Fe<sub>2</sub>Sc<sub>4</sub>Te<sub>3</sub>O<sub>18</sub> in Cmm2 was studied in ML-r2SCAN, where its maximum effective transverse piezoelectric coefficient e<sub>31</sub>,f equals 0.210 C/m2. YMnLa<sub>3</sub>S<sub>7</sub> in P6<sub>3</sub> was studied in ML-r2SCAN and HSE06, where its maximum effective transverse piezoelectric coefficient e<sub>31</sub>,f equals 1.04 C/m2. iridium tetraiodide in Fdd2, No. 43 was studied in ML-r2SCAN and HSE06, where its maximum effective transverse piezoelectric coefficient e<sub>31</sub>,f equals 0.096 C/m2. V<sub>5</sub>CdCs<sub>4</sub>O<sub>15</sub>Cl in P4 was studied in ML-r2SCAN, where its maximum effective transverse piezoelectric coefficient e<sub>31</sub>,f equals 0.334 C/m2. ZnGaAs3 in Pnn2 was studied in ML-r2SCAN+rVV10 and r2SCAN, where its maximum effective transverse piezoelectric coefficient e<sub>31</sub>,f equals 0.172 C/m2. Within ML-r2SCAN, SrB<sub>4</sub>O<sub>7</sub> in Pmn2<sub>1</sub> is found to have a maximum effective transverse piezoelectric coefficient e<sub>31</sub>,f of 0.61 C/m2. MnPNbO<sub>6</sub> in P-6m2 was studied in ML-r2SCAN+U and HSE06, where its maximum effective transverse piezoelectric coefficient e<sub>31</sub>,f equals 0.77 C/m2. Within ML-r2SCAN and HSE06, S<sub>2</sub>RhO<sub>7</sub>As in Cm is found to have a maximum effective transverse piezoelectric coefficient e<sub>31</sub>,f of 0.48 C/m2. ZnMgS<sub>2</sub> in Cm was studied in ML-r2SCAN+rVV10 and r2SCAN, where its maximum effective transverse piezoelectric coefficient e<sub>31</sub>,f equals 0.305 C/m2. Within ML-r2SCAN, Al<sub>4</sub>C<sub>2</sub>TeS in I-4 is found to have a maximum effective transverse piezoelectric coefficient e<sub>31</sub>,f of 0.219 C/m2. K<sub>3</sub>AsO<sub>10</sub>S<sub>2</sub> in P2<sub>1</sub> was studied in ML-r2SCAN, where its maximum effective transverse piezoelectric coefficient e<sub>31</sub>,f equals 0.191 C/m2. Within ML-r2SCAN, In<sub>2</sub>AgCsS<sub>4</sub> in Fmm2 is found to have a maximum effective transverse piezoelectric coefficient e<sub>31</sub>,f of 0.261 C/m2. InBi<sub>3</sub>O<sub>6</sub> in Cmc2<sub>1</sub> was studied in ML-r2SCAN, where its maximum effective transverse piezoelectric coefficient e<sub>31</sub>,f equals 2.00 C/m2. Within ML-r2SCAN, In<sub>2</sub>AuYS<sub>4</sub> in Fmm2 is found to have a maximum effective transverse piezoelectric coefficient e<sub>31</sub>,f of 0.64 C/m2. Within ML-r2SCAN, BaAg2GeS4 in I-42m is found to have a maximum effective transverse piezoelectric coefficient e<sub>31</sub>,f of 0.151 C/m2. Within ML-r2SCAN+U and HSE06, VScRuO<sub>6</sub> in P4<sub>2</sub>nm is found to have a maximum effective transverse piezoelectric coefficient e<sub>31</sub>,f of 1.45 C/m2. Within ML-r2SCAN+U+rVV10 and HSE06, TaO<sub>2</sub>H in R3m is found to have a maximum effective transverse piezoelectric coefficient e<sub>31</sub>,f of 1.55 C/m2. Within ML-r2SCAN+rVV10 and r2SCAN, ZnGaScS2Se2 in P1 is found to have a maximum effective transverse piezoelectric coefficient e<sub>31</sub>,f of 0.219 C/m2. Within ML-r2SCAN, Mo<sub>2</sub>SrRaO<sub>8</sub> in I-4m2 is found to have a maximum effective transverse piezoelectric coefficient e<sub>31</sub>,f of 0.080 C/m2. Within ML-r2SCAN and HSE06, Zr<sub>2</sub>CuCaO<sub>7</sub> in Ama2 is found to have a maximum effective transverse piezoelectric coefficient e<sub>31</sub>,f of 1.36 C/m2. Within ML-r2SCAN, Ag2CuAsS4 in I-4 is found to have a maximum effective transverse piezoelectric coefficient e<sub>31</sub>,f of 0.53 C/m2. Within ML-r2SCAN+rVV10 and r2SCAN, NaSnP in P63mc is found to have a maximum effective transverse piezoelectric coefficient e<sub>31</sub>,f of 0.253 C/m2. Rb<sub>3</sub>SbS<sub>3</sub> in P2<sub>1</sub>3 was studied in ML-r2SCAN+rVV10 and r2SCAN, where its maximum effective transverse piezoelectric coefficient e<sub>31</sub>,f equals 0.044 C/m2. Within ML-r2SCAN, SrAg2SiSeS3 in P1 is found to have a maximum effective transverse piezoelectric coefficient e<sub>31</sub>,f of 0.38 C/m2. Within ML-r2SCAN, Al<sub>2</sub>SrSiS<sub>6</sub> in P1 is found to have a maximum effective transverse piezoelectric coefficient e<sub>31</sub>,f of 0.58 C/m2. Within ML-r2SCAN+rVV10 and r2SCAN, Mg<sub>4</sub>Se<sub>3</sub>S in Pmn2<sub>1</sub> is found to have a maximum effective transverse piezoelectric coefficient e<sub>31</sub>,f of 0.47 C/m2. Within ML-r2SCAN+rVV10 and r2SCAN, AlPSe<sub>2</sub>S<sub>2</sub> in C2 is found to have a maximum effective transverse piezoelectric coefficient e<sub>31</sub>,f of 0.177 C/m2. FrAsSe2 in Cc was studied in ML-r2SCAN+rVV10 and r2SCAN, where its maximum effective transverse piezoelectric coefficient e<sub>31</sub>,f equals 0.131 C/m2. Within ML-r2SCAN+U+rVV10 and HSE06, C<sub>3</sub>H<sub>3</sub>MnLiO<sub>6</sub> in P2<sub>1</sub>3 is found to have a maximum effective transverse piezoelectric coefficient e<sub>31</sub>,f of 0.169 C/m2. Within ML-r2SCAN+rVV10 and r2SCAN, CsTbSiS4 in P212121 is found to have a maximum effective transverse piezoelectric coefficient e<sub>31</sub>,f of 0.042 C/m2. HfBi<sub>2</sub>CaO<sub>6</sub> in R3 was studied in ML-r2SCAN, where its maximum effective transverse piezoelectric coefficient e<sub>31</sub>,f equals 6.4 C/m2. Within ML-r2SCAN, PoSeO<sub>4</sub> in Cc is found to have a maximum effective transverse piezoelectric coefficient e<sub>31</sub>,f of 1.76 C/m2.